Machine-learning estimates, not calculations

Q: What does estimated HSE06 give for the Sn_Ti substitutional defect immediately neighbouring an extra Fe atom between lattice sites in rutile TiO2 (P42/mnm) (remark: shallow levels aren't counted)?
A: The energy of the +2/+1 transition above the valence band top is 1.95 eV.

Q: What does ML-HSE06 give for the Ga_Al-Na_Al pair in wurtzite AlN (P63mc) (remark: shallow levels aren't counted)?
A: The -1/-2 level relative to the VBM is 1.77 eV.